ML estimates for real and hypothetical materials:

ML-r2SCAN+rVV10 run on AuInTe₄ (#12) finished: predicted electronic band gap = 0.00 eV
ML-r2SCAN+rVV10 run on NaTaO₃ (010) with a CuPd (110) overlayer (remark: this method failed a lab check) finished: work of interfacial separation per unit area = 0.71 J/m^2
an ML model of the study of a defect (r2SCAN, against HSE06's band edges, with one trapped carrier's self-interaction removed) run on spinel CuIn₅S₈, P_S (remark: further charges may be stable) finished: defect formation energy E_f (E_F at midgap, most favorable chemical potentials) = 1.25 eV
ML-HSE run on Ca3S2Br2 (R-3m) finished: predicted electronic band gap = 4.25 eV
ML-r2SCAN+rVV10 with HSE06 band edges run on GeSi₂As₃ (#12), Sn_As (remark: further charges may be stable) finished: charge-state transition level (0/1−) referenced to the VBM = 0.10 eV
ML-r²SCAN run on Rb₂₄Fe₂Rh₄O₂₁ (#198) finished: predicted electronic band gap = 0.99 eV
ML-r2SCAN+rVV10 with HSE06 band edges run on Fm-3m ThP(100) on R-3 ZnTiO3(0001) (remark: this method failed a lab check) finished: E_c − E_F at the interface = 0.58 eV
ML-r²SCAN run on ordered Sr₀.₅Ca₀.₅HfReRhC (#123) finished: formation energy from the elements = -0.46 eV/atom
ML-r2SCAN with HSE06 band edges run on ZrRh₃ contact to AlGaSb₂ (110) (remark: this method failed a lab check) finished: E_c − E_F at the interface = 0.50 eV
ML-HSE run on (2 0 1̄) Na₃La₂US₆ surface (#12), from the bulk band edges finished: E_vac − E_VBM = 3.21 eV
ML-r2SCAN+U run on CaTa₂Mn₅O₁₆ (#70) finished: shear elastic modulus = 115 GPa
ML-r2SCAN+rVV10 run on Rb₂WCl₅Br (#2) finished: m_h* = 5.7 m_0
ML-r2SCAN with HSE06's shift run on amorphous SiO₂–Al₂O₃–GeO₂ (57 mol% SiO₂, 21.2 mol% Al₂O₃, 21.8 mol% GeO₂) (remark: a learned potential made the glass; this method failed a lab check) finished: predicted Tauc gap = 5.40 eV
ML-r²SCAN run on Ca₃Lu₄O₉ (#146), 300 K finished: lattice thermal conductivity κ_l in the absence of isotopic disorder = 3.5 W/(m K)
ML-r2SCAN+U+rVV10 run on MnH2Cl6 (C2/c) finished: m_h* = 4.3 m_0
ML-r²SCAN run on Y₅Ga₄Si₁₀ (#127) finished: bulk modulus K = 88 GPa